The following values are all machine-learning estimates of the named functional's results, rather than calculations or measurements. Some random noise has been added.

Note that the surrogate HSE06 hybrid DFT pairing energy (positive means attraction) for neutral pair from neutral constituents for Cd on In's site next to interstitial Li in zinc-blende InP (F-43m) is 1.66 eV.
Surrogate HSE06 hybrid DFT | the Cd_Zr–S_i center in monoclinic ZrO2 (P21/c) | binding energy (positive if they attract) (between neutral defects) | 3.04 eV
Surrogate HSE06 hybrid DFT | the Sb<sub>Ga</sub>-O<sub>i</sub> complex in GaAs | pair binding energy for neutral defects (positive = bound) | 0.8 eV
[surrogate HSE06 hybrid DFT] The binding energy (positive = bound) for neutral defects for C_O-Te_O in bixbyite In2O3 (Ia-3) is 1.2 eV.
Surrogate HSE06 hybrid DFT | H_i–Sb_O in sinoite (disilicon dinitride oxide) | E_b (neutral defects, energy released on pairing) | about 3.6 eV
Based on surrogate HSE06 hybrid DFT, the association energy (positive = bound) for neutral defects for a Mo atom occupying a Zn lattice site neighboring an In atom occupying a Zn lattice site in zinc-blende ZnSe is estimated at about 0.81 eV.
Our surrogate HSE06 hybrid DFT estimate of the pair binding energy for neutral pair from neutral constituents (isolated defects minus complex) for the Sr_Ga–Bi_N pair in wurtzite GaN is about 0.6 eV.
According to surrogate HSE06 hybrid DFT, the E_bind (isolated defects minus complex) for neutral pair from neutral constituents for a pair made of the N interstitial and vanadium substituting for In in CuAu-type InGaAs₂ (alloy in an ordered configuration) equals about 1.9 eV.
Surrogate HSE06 hybrid DFT predicts the binding energy Eb (neutral pair from neutral constituents, positive = bound) for a pair made of a Sb-on-N substitution and an interstitial Ag atom in zinc-blende BN to be 1.44 eV.
The binding energy (positive means attraction) for neutral pair from neutral constituents that surrogate HSE06 hybrid DFT assigns to Au at the Ge position neighboring H at an interstitial site (Au_Ge–H_i) in α-quartz germania (P3121) is about 4.1 eV.
The pair binding energy (neutral pair from neutral constituents, positive if bound) that surrogate HSE06 hybrid DFT assigns to the C-Cu pair ($\mathrm{C_{i}}$–$\mathrm{Cu_{i}}$) in alpha-quartz SiO$_{2}$ (P3$_{2}$21) is 3.9 eV.
